# Estimates from a network trained on simulations for possibly hypothetical materials (not first-principles results)

With ML-DFT (r2SCAN), we obtain for LuSi/ZnSe(110) an interfacial energy of -0.96 J m-2.

Calculations on Ca3O7Sn2 in Cmc21, no. 36 with ML-DFT (r2SCAN) yield a high-frequency dielectric constant of 3.71.

With ML-DFT (r2SCAN), we obtain for NbPd2Rh2 in Cmcm, no. 63 a formation energy of -0.39 eV per atom.

With ML-hybrid DFT (HSE06), we obtain for Mo2Te3 in P21/m an estimated E_gap of 0.00 eV.

With ML-DFT (r2SCAN), we obtain for BaMg2AgGa in I4mm a bulk modulus of 39.4 GPa.

Calculations on Al7C7NaY2 in P-1, no. 2 with ML-DFT (r2SCAN) yield a bulk modulus of 135 GPa.

With ML-r²SCAN+U, we obtain for KCaUO6 in P21/c an average electron effective mass of 29 m_0.

Calculations on an YLa/a-HfO2 stack with ML-DFT (r2SCAN) (remark: a learned potential made the glass; this method failed a lab check) yield a metal gate effective work function of 3.30 eV.

Calculations on Al2C3Nb(11-29) surface in R-3m, no. 166 with ML-DFT (r2SCAN) yield an E_vac − EF of 4.43 eV.

Calculations on Sr2SnAsF3 in P3m1 (at 300 K) with ML-DFT (r2SCAN) yield a κL (isotopically pure) of 2.51 W m⁻¹ K⁻¹.

With ML-DFT (r2SCAN), we obtain for MnSe4V2 in P-3m1, no. 164 a shear modulus G of 23.4 GPa.

Calculations on amorphous silicon boron tantalum oxynitride (Si0.58B0.27Ta0.15O1.637N0.202) with ML-r²SCAN+rVV10 (remark: a learned potential made the glass) yield a formation energy relative to the pure elements of -2.62 eV per atom.

With ML-r²SCAN+rVV10, we obtain for BrCo2FOS in Pmmn, no. 59 an estimated E_gap of 0.28 eV.

With ML-DFT (PBEsol), we obtain for Bi3Ir5 in Cmmm, no. 65 an electrical resistivity at 300 K of 63 uOhm cm.

Calculations on Au(001) deposited on NaF(110) with ML-r²SCAN+rVV10 with HSE06 band edges yield an Ec − EF at the interface of 4.48 eV.

With ML-r²SCAN on a learned potential's paths, we obtain for indium vacancy migration in InY in Cmcm, no. 63 (path: the easiest) an activation barrier for hopping of 0.61 eV.

With ML-DD-RSH-CAM, we obtain for Sn on In's site in In3AlP4 in P-43m (remark: further charges may be stable) a charge-state transition level (+1/0) referenced to the VBM of 2.09 eV.

Calculations on the (010) surface of Ag2ZnSiO3S in Pc with ML-RPBE yield an Ead of H using RPBE of 0.52 eV.

With ML-DFT (r2SCAN), we obtain for Au2CaSiS4 in I-42m (at 300 K) a κL (isotopically pure) of 0.72 W m⁻¹ K⁻¹.

With an ML model of a dielectric-dependent hybrid with spin–orbit coupling, we obtain for the β-Ga1.75Al0.25O3–β-Ga2O3 heterointerface on a (−201) β-AlIn0.5Ga0.5O3 substrate (remark: this method failed a lab check) a valence band offset (first layer relative to the second layer) of 0.00 eV.

Calculations on Ni2Si/diamond(110) with ML-DFT (r2SCAN) yield an interfacial energy of 4.17 J m-2.

Calculations on K(110) deposited on CaTiO3(100) with ML-r²SCAN+rVV10 with HSE06 band edges yield an Ec − EF at the interface of -0.06 eV.

With ML-DFT (r2SCAN), we obtain for Ge10In3Li10Sn2(110) surface in P42/mnm, no. 136 an adsorption energy E_ads of O at the r2SCAN level of -0.97 eV.

Calculations on a neutral vacancy on the oxygen sublattice (VO) in NiO6S2 in R3, no. 146 (O-rich) with ML-DFT (r2SCAN) yield a defect formation enthalpy ΔHf of 2.49 eV.